Output of a DFT surrogate for materials that may not exist (not first-principles results).

At the ML-r2SCAN level, Fe3CoNiPd6Pt3(01-15) [No. 160] shows a workfunction of 4.9 eV.
According to ML-HSE06, EuZr3Zn3HO11 [No. 44] has an estimated band-gap energy of 2.5 eV.
At the ML-r2SCAN level, RbLi2Be2H7 [No. 62] shows an estimated band-gap energy of 5.2 eV.
According to ML-r²SCAN+rVV10, the PtSb(10-11) (P6_3/mmc)/NbFeSb(100) (F-43m) interface (remark: this method failed a lab check) has an ideal work of separation (W_sep) of 2.9 J/m^2.
At the ML-HSE06 + SOC level, Al2Te2S [R-3m] shows a hole mass of 0.5 m₀.
According to ML-r²SCAN+rVV10 with HSE06 band edges, Ru(0001) on V2O5(001) (shcherbinaite structure) has a φ_Bn of 0.5 eV.
According to ML-r²SCAN+rVV10 with HSE06 band edges, the ScAuSn(110) (F-43m)/SrMg2As2(0001) (P-3m1) interface has a valence band offset E_v(ScAuSn) − E_v(SrMg2As2) of 1.2 eV.
According to ML-r²SCAN+D3, amorphous As30Te70 (remark: a learned potential made the glass) has an E_form of 0.1 eV/atom.
According to ML-r²SCAN+rVV10, the (10-12) surface of KMgBr3 [P63/mmc] has an E_surf of 0.3 J/m^2.
At the ML-r2SCAN level, NaAg2Y3F12 [No. 143] shows an effective mass of electrons of 0.7 m₀.
At the ML-r²SCAN+rVV10 level, the Zr2InN(10-10) (P6_3/mmc)/Cu3TaSe4(110) (P-43m) interface, lattice match 2 (remark: this method failed a lab check) shows an ideal work of separation (W_sep) of 1.1 J/m^2.
At the ML-r²SCAN+rVV10 level, amorphous Sc25La20.5O27.3N27.3 (remark: a learned potential made the glass) shows a mass density (ρ) of 5.1 g/cc.